Estimates, from a fitted model

# ML-estimated Young's modulus [GPa]; ML-estimated Debye temperature [kelvin]; ML-estimated average atomic volume [Å³]; ML-estimated highest optical phonon frequency [wavenumbers]
V0.25Mn0.75Fe: 213 440 11.91 309
Ti0.6435Ni0.0065Ta0.11V0.24C: 466 810 10.18 728
ZrMoPtC3: 309 480 11.50 889
Hf0.2Ti0.8C0.86N0.1: 444 750 11.01 762
F-43m ZrZnN: 227 470 13.55 524
P42/mnm VNbSc2O8: 157 520 11.76 896
Pr0.28Y0.72B5.87: 238 720 9.92 1275
Co6Ta7: 270 340 14.27 326
K3Ti3BiTe6S3: 33.6 170 29.6 386
V2GaC: 279 590 11.96 677
Ti0.73V0.27O0.98: 250 610 10.23 578
FeAl3 (I4/mmm, no. 139): 188 570 14.68 427
Br4Al: 9.2 110 35.0 441
Cr4O: 247 500 11.37 475
Ti0.54Nb0.022Ta0.198V0.24C: 481 760 10.26 741
Eu2C2O7: 118 390 11.88 1354
TiNd0.3La1.7O5: 171 430 14.15 780
LuB2Ir2C: 194 300 12.13 1221
CoGe2: 176 400 14.39 274
Ti0.3W0.7C: 521 620 10.30 744
Ni4Sb10.15Sn1.85: 106 240 22.7 225
H6Sr5OPt2 (C2/c, no. 15): 74 280 17.22 1219
Ca0.8Eu0.2: 18.6 180 45.3 152
Ba0.42Ni4As2.66Sn9.34: 109 260 21.0 231